Machine-learning estimates, not calculations

At the surrogate HSE06 level, the Zn–Y complex (ZnTi–YTi) in rutile titanium dioxide [P42/mnm] (remark: shallow levels aren't counted) shows a transition level above valence band (+1/0) of 0.35 eV.

According to ML-HSE06, Al on W's site next to Ca on W's site in 2H-WS2 [P63/mmc] has a binding energy (positive if they attract) (Fermi level at the valence band's top) of 1.09 eV.

According to ML-estimated HSE06, Sn migration by the vacancy mechanism in Ge [Fd-3m] (diamond-cubic, on Ge's site, paired with a vacancy of Ge, charge +2) has a migration barrier of 1.4 eV.

According to ML-r²SCAN, Re migration by the interstitial mechanism in SiO2 [P3221] (α-quartz, charge 0) has a migration barrier of 1.11 eV.